Within ML-DFT (r2SCAN), Zr6Pa2Bi in P4/mmm is found to have a modulus of rigidity of 40 GPa.

KHg(CN)2I in No. 2 was studied in ML-r2SCAN+rVV10, where its modulus of rigidity equals 5 GPa.

La2Ni9In in Cmmm was studied in ML-DFT (r2SCAN), where its modulus of rigidity equals 57 GPa.

Within ML-DFT (r2SCAN), Li4HP5O15 in P-1 is found to have a modulus of rigidity of 27 GPa.

OWMn4 in No. 9 was studied in ML-DFT (r2SCAN), where its modulus of rigidity equals 73 GPa.

Cs2RaW2O8 in No. 166 was studied in ML-DFT (r2SCAN), where its modulus of rigidity equals 11 GPa.

Within ML-DFT (r2SCAN), MgB2C2 in No. 59 is found to have a modulus of rigidity of 109 GPa.

RaCaSnO4 in No. 62 was studied in ML-DFT (r2SCAN), where its modulus of rigidity equals 45 GPa.